# Estimates from a network trained on simulations for possibly hypothetical materials (not first-principles results)

[ML-DFT-r2SCAN] Sr₁₅Zn₄Sb₃Pd₂ (P4/mmm, #123): shear modulus = 17 GPa
[ML-DFT-r2SCAN] Ti3SiB4 (P-6m2): bulk modulus = 215 GPa